Task: estimate the ML-r²SCAN result for SrScO$_2$F (P$\bar{1}$).
Answer: predicted V(∂E$_g$^dir/∂V) -2.76 eV

Q: What does ML-r²SCAN+rVV10 give for MnSb$_2$O$_4$ (C2/m)?
A: The predicted V(∂E$_g$^dir/∂V) is 2.68 eV.

Q: What does ML-r²SCAN give for antimony(V) oxide (Cc)?
A: The predicted V(∂E$_g$^dir/∂V) is -7.19 eV.

Task: estimate the ML-r²SCAN result for Mg$_3$AsH$_3$N$_2$ (P$\bar{3}$).
Answer: predicted V(∂E$_g$^dir/∂V) -2.46 eV

Task: estimate the ML-r²SCAN+rVV10 result for C$_2$H$_8$GaN$_5$S (P$\bar{1}$).
Answer: predicted V(∂E$_g$^dir/∂V) -0.15 eV

Task: estimate the ML-r²SCAN result for SrAu2S2 (I41/amd).
Answer: predicted V(∂E$_g$^dir/∂V) 3.14 eV

Task: estimate the ML-r²SCAN result for AgBaF$_6$ (P$\bar{3}$1c).
Answer: predicted V(∂E$_g$^dir/∂V) 0.25 eV

Q: What does ML-r²SCAN+U+rVV10 give for AgMnScCl$_6$ (P$\bar{3}$1c)?
A: The predicted V(∂E$_g$^dir/∂V) is 3.82 eV.

Q: What does ML-r²SCAN give for Na2HfSe3 (C2/m)?
A: The predicted V(∂E$_g$^dir/∂V) is 1.29 eV.

Task: estimate the ML-r²SCAN result for SrB$_2$C$_2$ (R$\bar{3}$).
Answer: predicted V(∂E$_g$^dir/∂V) 0.37 eV

Q: What does ML-r²SCAN give for Cs$_7$Mo$_3$O$_{15}$ (P1)?
A: The predicted V(∂E$_g$^dir/∂V) is 0.07 eV.

Task: estimate the ML-r²SCAN+rVV10 result for Sr$_4$MnBeSiTe$_2$F$_4$ (P2$_1$).
Answer: predicted V(∂E$_g$^dir/∂V) 0.50 eV

Q: What does ML-r²SCAN+rVV10 give for SbBiSe$_3$ (Pnma)?
A: The predicted V(∂E$_g$^dir/∂V) is 1.61 eV.

Q: What does ML-r²SCAN give for LiBSe2 (I-42d)?
A: The predicted V(∂E$_g$^dir/∂V) is 3.31 eV.

Q: What does ML-r²SCAN give for Mg$_2$ZnP$_2$ (P$\bar{3}$m1)?
A: The predicted V(∂E$_g$^dir/∂V) is -1.58 eV.

Q: What does ML-r²SCAN give for YAlTeO$_6$ (P$\bar{3}$1c)?
A: The predicted V(∂E$_g$^dir/∂V) is -6.74 eV.

Task: estimate the ML-r²SCAN+rVV10 result for FrH (Fm-3m).
Answer: predicted V(∂E$_g$^dir/∂V) 1.57 eV

Q: What does ML-r²SCAN give for HfTi4O10 (P-421m)?
A: The predicted V(∂E$_g$^dir/∂V) is -2.06 eV.

Q: What does ML-r²SCAN give for NbNaF$_7$ (Cmmm)?
A: The predicted V(∂E$_g$^dir/∂V) is 0.31 eV.

Task: estimate the ML-r²SCAN result for PdIn$_6$La$_2$O$_8$ (Fm$\bar{3}$m).
Answer: predicted V(∂E$_g$^dir/∂V) -3.75 eV

Task: estimate the ML-r²SCAN result for Ba$_3$InSb$_3$ (Pnma).
Answer: predicted V(∂E$_g$^dir/∂V) 1.07 eV

Task: estimate the ML-r²SCAN result for NaIn(PO$_4$)F (C2/c).
Answer: predicted V(∂E$_g$^dir/∂V) -7.02 eV

Task: estimate the ML-r²SCAN result for K3Y9Tc2F38 (Amm2).
Answer: predicted V(∂E$_g$^dir/∂V) -0.07 eV

Task: estimate the ML-r²SCAN result for EuH5MgP2Pd (Cmm2).
Answer: predicted V(∂E$_g$^dir/∂V) 0.73 eV

Q: What does ML-r²SCAN+rVV10 give for RaSrCa2Sb2O (I-4m2)?
A: The predicted V(∂E$_g$^dir/∂V) is 2.17 eV.

Task: estimate the ML-r²SCAN result for lithium pyrosilicate (P$\bar{3}$).
Answer: predicted V(∂E$_g$^dir/∂V) -5.09 eV

Q: What does ML-r²SCAN+rVV10 give for Ca$_2$ZnPN (P2$_1$/m)?
A: The predicted V(∂E$_g$^dir/∂V) is 0.97 eV.

Q: What does ML-r²SCAN give for NaScB$_2$O$_5$ (C2/c)?
A: The predicted V(∂E$_g$^dir/∂V) is -2.46 eV.

Q: What does ML-r²SCAN give for ZnSiGaS (R3m)?
A: The predicted V(∂E$_g$^dir/∂V) is -2.91 eV.

Task: estimate the ML-r²SCAN result for MgB50C2 (P222).
Answer: predicted V(∂E$_g$^dir/∂V) -0.13 eV

Q: What does ML-r²SCAN+rVV10 give for Na4Sr2IrAuO7 (C2/c)?
A: The predicted V(∂E$_g$^dir/∂V) is 0.20 eV.